Predictions of a model fitted to DFT

Compound & Space group & Case & Theory & Remark & Result \\
\hline
Sr$_{9}$Al$_{2}$Zn$_{2}$Pt$_{2}$O$_{18}$ (010) surface & P222 & from the bulk band edges & ML-HSE06 hybrid DFT & - & ionization potential (IP) 3.78 eV \\
Mg$_{7}$Sc$_{16}$Ti$_{8}$BeO$_{48}$ & R3 & - & ML-HSE06 hybrid DFT & - & estimated bandgap 5.29 eV \\
CuIn$_{2}$AsSe$_{2}$ (010) surface & Imm2 & - & ML-r2SCAN+rVV10 & - & specific surface energy 0.51 J m-2 \\
amorphous Ge12Sb20Se42S26 & - & - & an ML model of a learned potential & - & ρ 4.15 g/cm^3 \\
Au$_{7}$CoSn$_{8}$ (-111) surface & P-1 & - & ML-RPBE & - & energy of nitrogen adsorption with the revised Perdew–Burke–Ernzerhof (RPBE) functional 1.21 eV \\
RbH$_{2}$S$_{3}$ & P1 & - & ML-HSE06 hybrid DFT & - & clamped-ion dielectric permittivity ε(∞) 3.14 \\
Cd$_{5}$(AsO$_{4}$)$_{3}$Cl & P6$_{3}$/m & native oxygen interstitial (O$_{i}$) & ML-DD-RSH-CAM & further charges may be stable & charge-state transition level (-/0) referenced to the VBM 3.75 eV \\
glassy Al$_{0.6}$Si$_{0.34}$Zn$_{0.06}$O$_{1.64}$ & - & - & ML-r2SCAN+rVV10 & a learned potential made the glass & ρ 2.92 g/cm^3 \\
Ca$_{16}$Mg$_{7}$WBi$_{16}$ & P1 & - & ML-HSE06 hybrid DFT & - & estimated bandgap 0.57 eV \\
RuTe$_{7}$O$_{16}$ & Immm & - & ML-r2SCAN meta-GGA & - & shear modulus 37.1 GPa \\
HfRuPd$_{2}$ & F-43m & - & ML-r2SCAN meta-GGA & - & ħω_p 4.45 eV \\
antiperovskite Na$_{3}$OCl (110)/tetragonal AlGaAs$_{2}$ (112) [zincblende (110)] interface & - & - & ML-r2SCAN+rVV10 & this method failed a lab check & work of separation (WoS) 0.40 J m-2 \\
Fm-3m SrO(100) on P21/c NdSe2(100) & - & - & ML-r2SCAN+rVV10 with HSE06 band edges & 4f levels left out & valence band offset ΔE$_{v}$ (positive if lower in the substrate) -0.67 eV \\
orthorhombic Ag2BaSnSe4(001) deposited on rhombohedral RbYS2(0001), fit 2 & - & - & ML-r2SCAN+rVV10 & this method failed a lab check & work of separation (WoS) 0.25 J m-2 \\
HgZnTeS & P3m1 & - & ML-r2SCAN meta-GGA & - & shear modulus 19.3 GPa \\
La2ZrSnP2Rh2 & P-3m1 & (0001) surface & ML-r2SCAN meta-GGA & - & E$_{ads}$(N) from r2SCAN -0.95 eV \\